Rough figures, taken from calculations and perturbed at random

| formula | symmetry | system | method | remark | result |
|---|---|---|---|---|---|
| rutile SnO2 | - | interstitially diffusing Ar in charge state 0 | approximate r2SCAN | - | migration barrier (along [0 0 1]) 0 eV |
| NiSi2 | Fm-3m | P_Si bound to a nearest-neighbour Si vacancy, fluorite-type | approximate r2SCAN | - | migration barrier (in all three dimensions) 1.73 eV |
| GaAs | F-43m | Ni atom at an interstitial site [0], zinc-blende | approximate r2SCAN | - | hopping barrier for long-range diffusion (in all three dimensions) 0.26 eV |
| SiC | P63mc | vacancy-mediated nitrogen diffusion, 4H, on C's site, paired with a vacancy of C, charge -1 | approximate r2SCAN | - | migration barrier (within the (0 0 1) plane) 3.5 eV |
| zinc-blende AlAs | - | interstitial K, q = +1 | approximate r2SCAN | - | migration barrier (in all three dimensions) 1.28 eV |
| cuprite Cu2O | - | interstitially diffusing Al with charge +3 | approximate r2SCAN | r2SCAN's barrier changed by +0.39 eV from the smaller supercell to the larger, so it may not be converged in the cell's size; The lowest form's or the saddle's largest moves, in the smaller cell and then in HSE06, add up to over 0.8 Å, so HSE06's value is less sure | migration barrier (in all three dimensions) 1.08 eV |
| silicon | - | interstitial Ta atom in charge state +1, unpaired electrons: 2 | approximate r2SCAN | - | long-range migration barrier (in all three dimensions) 2.69 eV |
| ZnSe | F-43m | La on interstitial sites with charge +3, zinc-blende | approximate r2SCAN | - | migration barrier (in all three dimensions) 0.5 eV |
| Si3N4 | - | Cr in interstitial configuration carrying total charge +1, β-phase, unpaired electrons: 5 | approximate r2SCAN | - | diffusion barrier (along [0 0 1]) 0.14 eV |
| wurtzite AlN | - | -1 state of Au(i) | approximate r2SCAN | - | rate-limiting migration barrier (within the (0 0 1) plane) 0.76 eV |
| zinc-blende GaSb | - | Pd(i) with charge 0 | approximate HSE06 | - | migration barrier (in all three dimensions) 0.24 eV |
| Sc2O3 | Ia-3 | He interstitial, q = 0, bixbyite | approximate HSE06 | - | migration enthalpy (in all three dimensions) 0.66 eV |
| La2O3 | P-3m1 | vacancy-mediated scandium diffusion, hexagonal, on La's site, paired with a vacancy of La, charge -3 | approximate r2SCAN | - | migration barrier (within the (0 0 1) plane) 1.81 eV |
| cubic BN | - | +2 state of interstitially diffusing Be | approximate r2SCAN | - | migration barrier (in all three dimensions) 2.63 eV |
| HfZrO4 | Pc | Ta on interstitial sites [+2], ordered ferroelectric, unpaired electrons: 1 | approximate r2SCAN | - | kinetic barrier to long-range diffusion (along [0 0 1]) 1.78 eV |
| C | - | Mn(i) [+1], diamond-cubic | approximate HSE06 | - | activation energy for migration (in all three dimensions) 2.45 eV |